Source of all values: a machine-learned model estimating the named method's output, not calculations or measurements. Some random noise has been added.

With ML-HSE06, the binding energy (separated minus paired, all defects neutral) for Cu2O containing a single Sb atom replacing Cu and a single O vacancy as nearest neighbours is 1.5 eV.
The predicted neutral-pair binding energy (positive when the pair is more stable than its separate neutral parts) for the nearest-neighbour pair of a single Pt interstitial and one Sb atom in place of a host O atom in α-quartz SiO2, using ML-HSE06, is about 5.1 eV.
Applied to As substituting for Ga adjacent to the P-on-O substitution in Ga2O3, ML-HSE06 gives the neutral binding energy (referenced to the two isolated neutral defects, positive if pairing is favoured) as 1.4 eV.
Estimated binding energy (energy released when two neutral defects form a neutral pair) for a defect pair in cubic BN with the Bi-on-N substitution next to one Ta atom in an interstitial position (ML-HSE06): 0.6 eV.
When ZnO (P63mc) with substitutional Te on the O site sitting right next to a single Cd atom replacing Zn is treated with ML-HSE06, the complex binding energy (sum of the two neutral formation energies minus that of the neutral pair) is about 0.2 eV.
At the ML-HSE06 level, the pair stabilization energy (energy saved by combining two neutral defects into a neutral complex) for a complex of a vacancy on the Ga sublattice and an interstitial Li atom at nearest-neighbour separation in InGaAs2 is 1.8 eV.
Turning to Au substituting for Mo in the first coordination shell of an interstitial N atom in MoS2 (P63/mmc), the ML-HSE06 complex binding energy (sum of the two neutral formation energies minus that of the neutral pair) amounts to 1.70 eV.
